A machine-learned model estimated all of the following values to approximate the stated functional; they are not calculations or measurements. Some random noise has been added.

For reference, the ML-predicted HSE06 binding energy (positive if they attract) (between neutral defects) for a pair made of an interstitial copper atom and a tungsten-on-aluminum substitution in zincblende AlAs (F-43m, no. 216) is 0.9 eV.
For the film-substrate work of separation (including relaxation, with the impurity remaining on the surface where it is more stable) for the Ni(111)/spinel-structured MgGa2O4(001) stack with 13.7 B atoms per square nanometre between the layers (remark: not checked against measurements), the ML-predicted r2SCAN value is 1.39 J m-2.
In ML-predicted r2SCAN, the segregation energy (minimum dopant energy over interface sites minus its energy within the semiconductor) associated with N at a site normally held by Si at the plane of contact between YIn and Si(111) (remark: an idealized interface) is -2.0 eV.
[ML-predicted HSE06] The vacancy-dopant cluster binding energy (amount by which the neutral cluster lies below all its isolated neutral parts) for a monovacancy with one Sn and two Se substituted in its first shell in silicon-I is about 6.3 eV.
In the case of Pd on Si's site next to Zn on Si's site in zinc-blende SiGe (F-43m, an ordered alloy), the E$_{bind}$ for neutral pair from neutral constituents (> 0 is attractive) from ML-predicted HSE06 is about 0.5 eV.
We report the ML-predicted HSE06 pairing energy (positive if bound) for neutral pair from neutral constituents for a vacancy of Mg next to F on O's site in MgO (Fm-3m) as 5.8 eV.
The ML-predicted r2SCAN number for the best-site segregation energy of HfIr3 on Si(001) with the Na_i defect at the interface (remark: an idealized interface) is about -1.7 eV.
Estimated interface segregation energy (referenced to the dopant inside the semiconductor, negative if the best interface site attracts it) for a substitutional Sn atom at an interface site in the amorphous Al0.5Ca0.5O0.91N0.23/Si3Ge(001) stack (remark: an idealized interface; a learned potential made the glass) (ML-predicted r2SCAN): about 0.3 eV.
The pairing energy for neutral pair from neutral constituents (positive means attraction) obtained with ML-predicted HSE06 for a nearest-neighbor Cl$_\text{i}$–Zn$_\text{i}$ pair in α-germanium is about 0.8 eV.
We consider Zr_Ge-V_Ge in Ge, for which the ML-predicted HSE06 pairing energy for neutral pair from neutral constituents (energy released on pairing) is 2.3 eV.
What does ML-predicted r2SCAN give for the segregation energy (final minus initial energy as the dopant leaves the semiconductor interior for the best interface site) of S at an interstitial site in the interfacial region of ScIr/Si(110) (remark: an idealized interface)? -3.2 eV.
